Neural-network predictions (not simulated directly)

We ran ML-DFT-r2SCAN on sodium ditungstate in No. 2 and found that its bulk modulus is 49.8 GPa.
We ran ML-DFT-r2SCAN on amorphous Hf87Ta13 oxide (remark: a learned potential made the glass) and found that its static dielectric constant is 19.4.
We ran ML-DFT-r2SCAN on the (100) surface plane of AuLaCaGe in No. 216 and found that its surface energy is 0.86 J/m².
We ran ML-r²SCAN+rVV10 with HSE06 band edges on hexagonal niobium nitride (10-10) deposited on hexagonal magnesium telluride (10-10) (remark: this method failed a lab check) and found that its electron barrier is 2.57 eV.
When HfNiLi4O6 in No. 5 is calculated with ML-r²SCAN+U and HSE06, the static dielectric constant is 17.3.
When CuFe3Ga6Mn2 in No. 65 is calculated with ML-DFT-r2SCAN, the plasma frequency is 3.10 eV.
When the Cu–Ge antisite pair in Cu4GeP8 in No. 88 (charge: 0) is calculated with ML-DFT-r2SCAN, the energy to exchange two nearby atoms is 2.37 eV.
When PdRb2Te3O12 in No. 166 is calculated with ML-DFT-r2SCAN, the static dielectric constant is 12.1.